SeRhAuSb (space group P4/nmm) / ML-DFT-r2SCAN / reflectivity (650 nm) 50.3 %
TaVAl (space group I4/mmm) / ML-DFT-r2SCAN / reflectivity (650 nm) 56.4 %
TiTe (space group Pnma) / ML-DFT-r2SCAN / reflectivity (650 nm) 41.9 %
NbV$_{2}$S$_{4}$ (space group P2$_{1}$/m) / ML-DFT-r2SCAN / reflectivity (650 nm) 37.1 %
Ca2Zn3In4Sn (space group P42/mmc) / ML-DFT-r2SCAN / reflectivity (650 nm) 64.2 %
La3Mg6Al2Si3Rh (space group Imm2) / ML-DFT-r2SCAN / reflectivity (650 nm) 54.2 %
B$_{5}$Pd$_{2}$In (space group Pbam) / ML-DFT-r2SCAN / reflectivity (650 nm) 52.8 %
PdGa$_{3}$Sn (space group P2$_{1}$/m) / ML-DFT-r2SCAN / reflectivity (650 nm) 75.2 %
Ru$_{2}$IrMg (space group F$\bar{4}$3m) / ML-DFT-r2SCAN / reflectivity (650 nm) 69.0 %
La$_{4}$SbAsSe$_{2}$ (space group P2/m) / ML-r2SCAN+rVV10 / reflectivity (650 nm) 21.5 %
MgCoNiSn (space group F-43m) / ML-DFT-r2SCAN / reflectivity (650 nm) 47.8 %
BaSr$_{5}$InGa$_{4}$Pd$_{4}$ (space group P3m1) / ML-DFT-r2SCAN / reflectivity (650 nm) 62.9 %
CaAlAgGa (space group F$\bar{4}$3m) / ML-DFT-r2SCAN / reflectivity (650 nm) 74.8 %
PVFe$_{4}$ (space group F$\bar{4}$3m) / ML-DFT-r2SCAN / reflectivity (650 nm) 60.0 %
WCu$_{12}$Sn$_{3}$ (space group P4/mmm) / ML-DFT-r2SCAN / reflectivity (650 nm) 67.8 %
Y4Hf8Si4Ge3N (space group P-4m2) / ML-DFT-r2SCAN / reflectivity (650 nm) 46.5 %
Zr$_{4}$IrZn (space group I422) / ML-DFT-r2SCAN / reflectivity (650 nm) 61.3 %
Ti$_{16}$Al$_{14}$Ni$_{7}$P$_{7}$RuAu$_{16}$ (space group P$\bar{4}$m2) / ML-DFT-r2SCAN / reflectivity (650 nm) 51.4 %
HfZr$_{2}$InN (space group P4/mmm) / ML-DFT-r2SCAN / reflectivity (650 nm) 45.4 %
Ho$_{3}$Cd$_{8}$Si$_{4}$ (space group I4/mmm) / ML-DFT-r2SCAN / reflectivity (650 nm) 57.3 %
Sr$_{2}$Rh$_{4}$PtGe$_{3}$ (space group P$\bar{4}$m2) / ML-DFT-r2SCAN / reflectivity (650 nm) 56.4 %
Ta$_{3}$Tc$_{3}$Ge$_{2}$ (space group Pm$\bar{3}$n) / ML-DFT-r2SCAN / reflectivity (650 nm) 56.2 %
Ca2Pt4InGe3 (space group P-4m2) / ML-DFT-r2SCAN / reflectivity (650 nm) 64.3 %
Ta$_{12}$Zn$_{5}$InSnP$_{5}$ (space group P2) / ML-DFT-r2SCAN / reflectivity (650 nm) 53.4 %